Machine-learning estimates for real and hypothetical materials (not calculations):

We ran ML-r²SCAN+U shifted to the HSE06 gap on HgFe2(As2O7)2 (P21/c) and found that its efficiency of an ideal solar cell 0.5 μm thick by direct absorption is 0.1 %.